Rough figures, taken from calculations and perturbed at random.

For P4/nmm SrTiN₂ (001) covered by I4̄ ZnIn₂Se₄ (001), the conduction offset (film less substrate) expected from approximate r2SCAN+rVV10 with HSE06 band edges is -0.70 eV.
The conduction offset (film less substrate) for F4̄3m InAs (111)A covered by P6₃mc CdS (0001)B, according to approximate r2SCAN+rVV10 with HSE06 band edges, is about 1.1 eV.
Our approximate r2SCAN+rVV10 with HSE06 band edges estimate of the conduction offset (film less substrate) for Cmm2 V2MoO8(010) on Pnma Sb2S3(100) is about -1.80 eV.
In this work, the conduction offset (film less substrate) for R3̄m RbNdS₂ (0001) covered by Pnma GeS (100) (remark: 4f levels left out) at the approximate r2SCAN+rVV10 with HSE06 band edges level is about -2.19 eV.
Turning to Fd3̄m MgIn₂S₄ (100) covered by Pna2₁ MgGeN₂ (010), the approximate r2SCAN+rVV10 with HSE06 band edges conduction offset (film less substrate) amounts to about 1.2 eV.
For the conduction offset (film less substrate) of Pm-3m Mg3NF3(100) on P63/mmc MoTe2(0001), approximate r2SCAN+rVV10 with HSE06 band edges yields 2.75 eV.
If you need the conduction offset (film less substrate) for Immm Rb₂PtS₂ (001) covered by Pmc2₁ ScAlN₂ (010) [wurtzite (10-10)], approximate r2SCAN+rVV10 with HSE06 band edges gives about 1.91 eV.
This section concerns P4/nmm PbClF (001) covered by Pmc2₁ ScAlN₂ (110) [wurtzite (10-10)], whose conduction offset (film less substrate) in approximate r2SCAN+rVV10 with HSE06 band edges is about 1.32 eV.
For the conduction offset (film less substrate) for Pbam Bi2Al4O9(001) on I4mm Pb2ZrTiO6(110) [perovskite (100)], the approximate r2SCAN+rVV10 with HSE06 band edges value is about 0.2 eV.
The entry for F4̄3m ZnTe (110) covered by Ia3̄ Lu₂O₃ (110) records the approximate r2SCAN+rVV10 with HSE06 band edges conduction offset (film less substrate) as about 1.4 eV.
This section concerns P21/c LaVO4(010) on P-4m2 InGaP2(112) [zincblende (110)], whose conduction offset (film less substrate) in approximate r2SCAN+rVV10 with HSE06 band edges is -0.1 eV.
Question: For I-42m Cu2CdSiTe4(001) on I4/mmm Ca4P2O(001), what is the conduction offset (film less substrate) in approximate r2SCAN+rVV10 with HSE06 band edges? Answer: -0.85 eV.
With exchange and correlation described by approximate r2SCAN+rVV10 with HSE06 band edges, the conduction offset (film less substrate) for Cmcm KCuO₂ (110) covered by P6₃mc ZnO (101̄0) is about 0.80 eV.
For P2₁ Te₂O₅ (001) covered by P4₂/mnm ZnF₂ (101), the conduction offset (film less substrate) expected from approximate r2SCAN+rVV10 with HSE06 band edges is 1.34 eV.
The entry for Pm3̄m SrMnO₃ (100) covered by Pnma Cd₂GeAs₄ (001) records the approximate r2SCAN+rVV10 with HSE06 band edges conduction offset (film less substrate) as about 0.33 eV.
